Machine-learning estimates for possibly hypothetical materials (not calculations).

When a Rb3BAs2(100) slab (Immm, no. 71) (from the bulk band edges) is calculated with ML-HSE06, the ionisation energy is 2.81 eV. We ran ML-HSE06 on a LaLu2Si6N11(111) slab (P4bm, no. 100) (from the bulk band edges) and found that its ionisation energy is 5.73 eV. We ran ML-r2SCAN on a SiSnS2N2(101) slab (I4_1/amd, no. 141) (from the bulk band edges) and found that its ionisation energy is 5.25 eV. We ran ML-r2SCAN on the (010) surface of calcium lutetium oxide (Ca3Lu2O6) (C2/m, no. 12) (from the bulk band edges) and found that its ionisation energy is 4.53 eV. When the (112) surface of rubidium tin fluoride (RbSn2F5) (I4/mcm, no. 140) (from the bulk band edges) is calculated with ML-r2SCAN+rVV10, the ionisation energy is 5.83 eV. When the (110) surface of TlAgCd2As2S6 (I-42m) (from the bulk band edges) is calculated with ML-r2SCAN+rVV10, the ionisation energy is 5.86 eV. We ran ML-HSE06 on a Rb8Br5Cl3(10-17) slab (R-3m, no. 166) (from the bulk band edges) and found that its ionisation energy is 6.56 eV. When the (20-1) surface of CuF4 (P21/c) (from the bulk band edges) is calculated with ML-r2SCAN+U+rVV10, the ionisation energy is 10.19 eV. When a Ge2WO5(017) slab (Immm, no. 71) (from the bulk band edges) is calculated with ML-r2SCAN, the ionisation energy is 6.00 eV. When a K4CO4(010) slab (P-1, no. 2) (from the bulk band edges) is calculated with ML-r2SCAN, the ionisation energy is 2.83 eV. We ran ML-r2SCAN on a C9H14AgN3O5(010) slab (P-1, no. 2) (from the bulk band edges) and found that its ionisation energy is 5.32 eV. When a TiOF2(112) slab (P4/mmm, no. 123) (from the bulk band edges) is calculated with ML-r2SCAN, the ionisation energy is 9.06 eV. When the (110) surface of RaTiOF4 (Pbcm) (from the bulk band edges) is calculated with ML-r2SCAN, the ionisation energy is 7.24 eV. We ran ML-HSE06 on a La3Mn3SiP3O4(001) slab (P1, no. 1) (from the bulk band edges) and found that its ionisation energy is 4.54 eV. We ran ML-HSE06 on the (110) surface of CsYMnTe3 (Cmcm) (from the bulk band edges) and found that its ionisation energy is 4.33 eV. We ran ML-HSE06 on a CaMn(GaO3)2(2-1-13) slab (R-3, no. 148) (from the bulk band edges) and found that its ionisation energy is 7.97 eV.